These calculated values have been blurred a little, so none is exact

crystal, symmetry, case, theory, remark, result
monoclinic ZrO2, P21/c, substitutional Sr on the Zr sublattice next to a H interstitial, approximate HSE06, the host may rearrange around Sr_Zr–H_i(+1); the host may rearrange around Sr_Zr(0), binding energy of the pair in charge state +1 0.07 eV
rutile GeO2, -, Ga on Ge's site next to Si on Ge's site, approximate HSE06, -, binding energy (positive if they attract) (between neutral defects) 0.53 eV
2H-MoS2, P63/mmc, 1NN complex of a single F atom replacing S with a single F atom replacing S, approximate HSE06, -, binding energy of the complex formed via F_S(-1) + F_S(0) → F_S–F_S(-1) 0.46 eV
2H-WS2, P63/mmc, vacancy of S next to a vacancy of S, approximate HSE06, -, binding energy of the complex formed via v_S(0) + v_S(0) → v_S–v_S(0) 0.04 eV
silicon, -, nearest-neighbor pair of interstitial nickel and aluminum substituting for silicon, approximate HSE06, -, defect-pair binding energy for Al_Si(-1) + Ni_i(0) → Al_Si–Ni_i(-1) -0.55 eV
cubic ZnSe, -, nearest-neighbour pair of In substituting for Zn and the H interstitial, approximate HSE06, -, "complex binding energy, In_Zn(+1) + H_i(-1) → In_Zn–H_i(0) 0.74 eV"
zinc-blende GaP, -, substitutional Si on the Ga sublattice next to a Zn atom occupying a Ga site, approximate HSE06, -, binding energy (positive if they attract) (Fermi level at the valence band's top) 0.33 eV
rutile SnO2, -, In on Sn's site next to interstitial H, approximate HSE06, -, fixed-charge binding energy for In_Sn(-1) + H_i(+1) → In_Sn–H_i(0) 0.51 eV
HfZrO4, Pc, "one Al atom in place of a host Hf atom in the first coordination shell of Ta at a site normally held by Hf, an ordered alloy", approximate HSE06, some electrons of Al_Hf–Ta_Hf(-4) may be the host's own; Al_Hf–Ta_Hf(-4) may not be converged; some electrons of Ta_Hf(-3) may be the host's own, "complex binding energy, Al_Hf(-1) + Ta_Hf(-3) → Al_Hf–Ta_Hf(-4) -0.56 eV"
beta-Si3N4, P63/m, nearest-neighbour pair of the C_Si substitutional defect and the C-on-N substitution, approximate HSE06, -, energy gain upon C_N(+1) + C_Si(0) → C_N–C_Si(+1) 0.73 eV
hexagonal La2O3, P-3m1, Sr on the La sublattice adjacent to substitutional Hf on the La site, approximate HSE06, a level of Hf_La(0) may be missing, binding energy (positive if they attract) (Hf_La(0) + Sr_La(-1) → Hf_La–Sr_La(-1)) 0.24 eV
wurtzite AlN, -, Ca on Al's site next to a vacancy of N, approximate HSE06, -, binding energy (positive if they attract) (Ca_Al(0) + v_N(+2) → Ca_Al–v_N(+2)) 2.92 eV